Approximate values from a learned model for materials that may not exist (not calculations).

With ML-DFT-HSE06, we obtain for a-Al0.69Si0.31OxNy (N/(N+O) = 0.2) (remark: a learned potential made the glass) a predicted gap with tail states of 4.4 eV.
With ML-DFT-r2SCAN, we obtain for a-Ga0.89Al0.11OxNy (N/(N+O) = 0.3) (remark: a learned potential made the glass) a predicted gap with tail states of 2.4 eV.
With ML-DFT-HSE06, we obtain for amorphous Ga20Si7S58Te15 (remark: a learned potential made the glass) a predicted gap without tail states of 1.9 eV.
With ML-DFT-HSE06, we obtain for amorphous Mg79Si12Ti9 oxide (remark: a learned potential made the glass) a predicted gap with tail states of 4.6 eV.
With ML-DFT-HSE06, we obtain for amorphous Si64Mg26Sc10 oxynitride with 19% N (remark: a learned potential made the glass) a predicted gap with tail states of 4.6 eV.
Calculations on a-As48S23Se15Si14 with ML-r²SCAN+D3 (remark: a learned potential made the glass) yield a predicted gap without tail states of 1.8 eV.
With ML-DFT-HSE06, we obtain for amorphous Sr65Si35 oxynitride with 9% N (remark: a learned potential made the glass) a predicted gap with tail states of 4.0 eV.
With ML-r²SCAN+D3, we obtain for a-Sb13Se39Te48 (remark: a learned potential made the glass) a predicted gap without tail states of 1.0 eV.
With ML-DFT-HSE06, we obtain for a-Ga24Ge22Se10Te44 (remark: a learned potential made the glass) a predicted gap without tail states of 1.6 eV.
Calculations on a-Ga16Ge14S51Si19 with ML-DFT-HSE06 (remark: a learned potential made the glass) yield a predicted gap without tail states of 2.4 eV.
Calculations on amorphous Ge37Sb6Se57 with ML-DFT-HSE06 (remark: a learned potential made the glass) yield a predicted gap without tail states of 2.0 eV.
With ML-DFT-r2SCAN, we obtain for a-Si0.58Sr0.18Al0.13Mg0.11O1.645 (remark: a learned potential made the glass) a predicted gap with tail states of 4.4 eV.